Machine-learning estimates, not calculations

With ML-predicted r2SCAN, we obtain for substitutional Ga on the Ni sublattice diffusing with a Ni vacancy in NiSi2 (fluorite-type) a migration barrier of 3.45 eV. With ML-estimated HSE06, we obtain for vacancy-mediated Fe_Ge (V_Ge partner), q = 0 in rutile GeO2 a hopping barrier for long-range diffusion of 3 eV. With ML-predicted r2SCAN, we obtain for interstitial Re atoms in charge state +2 in BN (hexagonal) a migration energy of 0.54 eV. Calculations on the +4 state of diffusing Ge interstitials in zinc-blende GaP with estimated r2SCAN yield an energy barrier for diffusion (excluding formation) of 1.93 eV.